Estimated by a model fitted to DFT

ML-predicted r2SCAN+rVV10 predicts that LiTl (110) with a LaNi$_{2}$ (110) overlayer has an interface separation energy of 1.69 J/m2. ML-predicted r2SCAN+rVV10 gives CoGe (100) with a FeRh (111) overlayer an interface separation energy of 4.05 J/m2. ML-predicted r2SCAN+rVV10 gives YN (100) with a Fe$_{3}$Al$_{2}$Si$_{4}$ (010) overlayer (remark: this method failed a lab check: work of separation) an interface separation energy of 2.66 J/m2. ML-predicted r2SCAN+rVV10 gives Pr (0001) with a MoSi$_{2}$ (110) overlayer an interface separation energy of 3.02 J/m2. ML-predicted r2SCAN+rVV10 gives CrB (010) with a CuAl (001) overlayer an interface separation energy of 4.93 J/m2. ML-predicted r2SCAN+rVV10 predicts that YCuS$_{2}$ (100) with a Ti$_{5}$Se$_{4}$ (110) overlayer (remark: this method failed a lab check: work of separation) has an interface separation energy of 0.5 J/m2. ML-predicted r2SCAN+rVV10 predicts that CoPt (100) with a Ti$_{2}$O (10-10) overlayer has an interface separation energy of 5.07 J/m2. ML-predicted r2SCAN+rVV10 gives TaS$_{2}$ (0001) with a Ta$_{2}$AlC (0001) overlayer an interface separation energy of 2.91 J/m2. ML-predicted r2SCAN+rVV10 gives Rb$_{2}$PtS$_{2}$ (001) with a bcc W (110) overlayer (remark: this method failed a lab check: work of separation) an interface separation energy of 0.48 J/m2. ML-predicted r2SCAN+rVV10 predicts that Ti$_{2}$AlN (0001) with a CoSn$_{2}$ (101) overlayer has an interface separation energy of 3.66 J/m2. ML-predicted r2SCAN+rVV10 gives tetragonal HfO$_{2}$ (101) with a Mo (100) overlayer (remark: this method failed a lab check: work of separation) an interface separation energy of 2.32 J/m2. ML-predicted r2SCAN+rVV10 gives MgBr$_{2}$ (0001) with a KMgF$_{3}$ (100) overlayer an interface separation energy of 0.2 J/m2. ML-predicted r2SCAN+rVV10 gives B-type pentoxide-structured Ta$_{2}$O$_{5}$ (110) covered by Ba (110) (remark: this method failed a lab check: a work of adhesion's change between two substrates) a work of interfacial separation per unit area of 1.74 J/m2. ML-predicted r2SCAN+rVV10 gives PdAs$_{2}$ (110) with an Ag (110) overlayer an interface separation energy of 1.84 J/m2. ML-predicted r2SCAN+rVV10 gives CsCuO (110) with a WSe$_{2}$ (0001) overlayer an interface separation energy of 0.27 J/m2. ML-predicted r2SCAN+rVV10 predicts that Hf (0001) with a TiIr$_{3}$ (111) overlayer has an interface separation energy of 5.7 J/m2.